Machine-learning estimates, not calculations

In(101) on Sr-ended SrHfO3(101) (orthorhombic perovskite structure) | estimated r2SCAN+rVV10 (remark: this method failed a lab check: a work of adhesion's change between two substrates) | ideal work of separation (W_sep) 0.71 J/m2
Cu(001) on KTaO3(110) (cubic perovskite structure) | estimated r2SCAN+rVV10 (remark: this method failed a lab check: a work of adhesion's change between two substrates) | ideal work of separation (W_sep) 0.93 J/m2
I41/amd MoB(001) on Pmmn CuTe(001) | estimated r2SCAN+rVV10 | separation work 1.06 J/m2
hexagonal TaB2(0001)/orthorhombic Nb3B4(001) | estimated r2SCAN+rVV10 | separation work 4.97 J/m2
cubic Ba3SnO(100)/orthorhombic NaAlF4(010) | estimated r2SCAN+rVV10 (remark: this method failed a lab check: work of separation) | separation work 0.61 J/m2
hexagonal Pm(0001)/α-Co2Si(100) | estimated r2SCAN+rVV10 | separation work 4.14 J/m2
La(001) bonded to B-ended W2B(001) (CuAl2 type) | estimated r2SCAN+rVV10 (remark: this method has passed no lab check, and failed one on pairs that react) | ideal work of separation (W_sep) 3.09 J/m2
face-centered cubic Au(110)/cubic AgBr(100) | estimated r2SCAN+rVV10 (remark: this method failed a lab check: work of separation) | separation work 1.19 J/m2
hexagonal close-packed Os(10-11)/3C-Ag(110) | estimated r2SCAN+rVV10 | separation work 3.15 J/m2
P63/mmc Mg(10-10) on P63/mmc Ti(10-10) | estimated r2SCAN+rVV10 | separation work 2.36 J/m2
β-Co(111)/B32 LiGa(111) | estimated r2SCAN+rVV10 | separation work 2.5 J/m2
CrSi2-type NbGe2(10-10)/cubic GaAs(110) | estimated r2SCAN+rVV10 (remark: this method failed a lab check: work of separation) | separation work 1.49 J/m2
Aem2 Ta3S2(010) on P63/mmc Ru(0001) | estimated r2SCAN+rVV10 | separation work 1.71 J/m2
tetragonal PdHg(110)/hexagonal La(0001) | estimated r2SCAN+rVV10 | separation work 2.39 J/m2
I4/mcm Nb5Ge3(110) on Fm-3m Ir(110) | estimated r2SCAN+rVV10 | separation work 5.48 J/m2
trigonal Se(10-10)/hexagonal Na3P(0001) | estimated r2SCAN+rVV10 | separation work 1.11 J/m2
cubic GaSb(110)/orthorhombic Sr2In2O5(100) | estimated r2SCAN+rVV10 | separation work 1.81 J/m2
Ga(010) bonded to Ta-ended Ta2AlC(0001) (211 MAX type) | estimated r2SCAN+rVV10 (remark: this method has passed no lab check, and failed one on pairs that react) | ideal work of separation (W_sep) 3.82 J/m2
P63/mmc Be(0001) on Fm-3m La(100) | estimated r2SCAN+rVV10 | separation work 2.57 J/m2
cubic SrPd2(100)/t-HfO2(001) | estimated r2SCAN+rVV10 (remark: this method failed a lab check: work of separation) | separation work 1.25 J/m2
tetragonal Fe2B(101)/cubic NbO(100) | estimated r2SCAN+rVV10 | separation work 4.23 J/m2
orthorhombic Cu2GeTe3(010)/orthorhombic AuSn4(001) | estimated r2SCAN+rVV10 | separation work 0.6 J/m2
hexagonal MgTe(11-20)/monoclinic ZnAs2(100) | estimated r2SCAN+rVV10 | separation work 0.8 J/m2
Ga(010) bonded to NiSi(011) (MnP type) | estimated r2SCAN+rVV10 (remark: this method has passed no lab check, and failed one on pairs that react) | ideal work of separation (W_sep) 2.23 J/m2